Formula; Symmetry; Case; Functional; Remark; Result
NbO2Cl (niobium dioxychloride); No. 62; (121)-oriented surface; ML-DFT (r2SCAN); -; surface energy per unit area 0.28 J/m^2
a-C67B28Si5 (density 2.836 g/cm³); -; -; ML-r2SCAN+rVV10; a learned potential made the glass; Young's modulus 440 GPa